According to ML-r2SCAN+rVV10, a-B58H42 (2.062 g/cc) (remark: a learned potential made the glass) has a formation energy of 0.12 eV/atom. At the ML-r2SCAN+U level, Ni2MoWO6 [P1] shows a shear modulus of 79 GPa. At the ML-r2SCAN meta-GGA level, Ca2RhAl3 [R-3m, No. 166] shows a bulk modulus of 78 GPa. According to ML-r2SCAN+D3, a-Ge22Sb33Te37S8 (remark: a learned potential made the glass) has a formation energy of 0.01 eV/atom. At the ML-r2SCAN+rVV10 level, amorphous Zn61Sn21In11Te7 oxide (remark: a learned potential made the glass) shows a density of 6.07 g/cm³. According to ML-r2SCAN meta-GGA, CdGaO(BO3) [Ccc2, No. 37] has a mean linear thermal expansion at 300 K of 3.7 ppm/K. According to ML-r2SCAN meta-GGA, WNiPt [Imm2] has a bulk modulus of 299 GPa. According to ML-r2SCAN+rVV10, a-Hf0.74Ta0.14Sc0.12O0.882N0.752 (remark: a learned potential made the glass) has a Young's modulus of 160 GPa. According to ML-r2SCAN meta-GGA, Pt66P23Zr11 metallic glass (remark: a learned potential made the glass) has a formation energy of -0.65 eV/atom. According to ML-r2SCAN with HSE06's shift, amorphous 45.2ZrO2–41.8HfO2–13P2O5 (mol%) (remark: a learned potential made the glass; this method failed a lab check) has an estimated Tauc gap of 5.41 eV. According to ML-r2SCAN on a learned potential's paths, Be migration by the vacancy mechanism in Na4BeZnO4 [I-42d] (charge: 2, path: the easiest) has a migration barrier of 2.20 eV. According to ML-r2SCAN meta-GGA, Na4Hf7PbN2O15 [P-1, No. 2] (T = 300 K) has an isotopically pure lattice thermal conductivity of 2.82 W/(m K). According to ML-r2SCAN+rVV10, the Zn(10-10)/1L Sb2Te3 contact has a unrelaxed work of separation of 0.45 J/m². At the ML-r2SCAN+rVV10 level, TaO2(100)/CaCO3(0001) (remark: this method failed a lab check) shows a work of separation of 0.94 J/m². At the ML-r2SCAN meta-GGA level, Sc2HfC2O [Pmma, No. 51] shows an estimated band gap of 0.00 eV. According to ML-r2SCAN with hybrid band edges, an In0.8Zr0.2O0.97N0.42/GaN gate stack (remark: a learned potential made the glass; this method failed a lab check) has an electron barrier of -1.24 eV. At the ML-r2SCAN+rVV10 level, the (10-11) BaMn3S4 surface [P3121, No. 152] shows an ionization potential of 4.68 eV. At the ML-r2SCAN meta-GGA level, a LaNi5/InGaP2(001) Schottky junction shows an interface energy of -1.01 J/m². According to ML-r2SCAN meta-GGA, NbFe2S6 [P-31m, No. 162] has a shear modulus of 23.2 GPa. According to ML-r2SCANh, Rb2SrTi10O22 [Cm, No. 8] (remark: without LO-TO splitting) has a top optical phonon of 924 cm⁻¹. According to ML-r2SCAN meta-GGA, AlSb7O19 [C2, No. 5] has an electronic permittivity of 4.04. According to ML-r2SCAN meta-GGA, Y3Ta2Sn6 [Immm, No. 71] has an energy of formation of -0.46 eV per atom. At the ML-r2SCAN+rVV10 level, a-Zr52As15Se33 (remark: a learned potential made the glass) shows a formation energy of -1.15 eV/atom. According to ML-r2SCAN+rVV10, Ti(0001)/Cu2MgSiS4(110) (remark: this method failed a lab check) has a work of separation of 2.31 J/m².